{"formula": "film of HfN(100) (Fm-3m) on HfSe3(001) (P21/m)", "xc": "ML-r2SCAN+rVV10", "interface dipole potential [eV]": -2.80}
{"formula": "film of ZrGeO4(001) (I41/a) on MgPSe3(0001) (R-3)", "xc": "ML-r2SCAN+rVV10", "interface dipole potential [eV]": 0.19}